Calculated results with some random noise added

According to approximate HSE06, Si on Zn's site next to interstitial H in wurtzite ZnO has an energy released by the reaction Si_Zn(+2) + H_i(+1) + 2 e⁻ → Si_Zn–H_i(+1) of 0.16 eV. At the approximate HSE06 level, one P atom in place of a host Si atom and P occupying one Si site side by side in hafnon, HfSiO4 shows a binding energy of the -2 complex of 0.07 eV.